Task: estimate the ML-DFT (r2SCAN) result for a (110)-oriented Pb$_6$MnTeO$_{10}$ surface (C222$_1$) (from the bulk band edges).
Answer: valence band maximum below the vacuum level 4.70 eV

Q: What does ML-HSE06+SOC give for the Zn$_{0.1875}$Cd$_{0.125}$Mg$_{0.6875}$S$_{0.75}$Se$_{0.25}$–Cd$_x$Mg$_{1-x}$S (x = 0.25) heterointerface, strained to GaAs (001) (remark: this method failed a lab check)?
A: The conduction band lineup (Cd$_{0.25}$Mg$_{0.75}$S measured from Zn$_{0.1875}$Cd$_{0.125}$Mg$_{0.6875}$S$_{0.75}$Se$_{0.25}$) is -0.10 eV.

Task: estimate the ML-DFT (r2SCAN) result for KLi$_3$SiO$_4$ (P-3m1).
Answer: ion-clamped dielectric constant 2.57

Q: What does ML-DFT (r2SCAN) give for the neutral Co vacancy in TiCoGe (F-43m) (Co-rich regime)?
A: The defect formation enthalpy ΔH$_f$ is 0.60 eV.